# Values estimated by a neural network for possibly hypothetical materials (not calculations)

| formula | space group | system | functional | result |
|---|---|---|---|---|
| Cu2 Ga1 Ti1 | Fm-3m, no. 225 | (311) surface plane | ML-DFT (r2SCAN) | work function Φ 4.18 eV |
| Ni1 O3 Sr1 | C2/c, no. 15 | (10-1) surface plane | ML-r2SCAN+U+rVV10 | ionization potential 5.77 eV |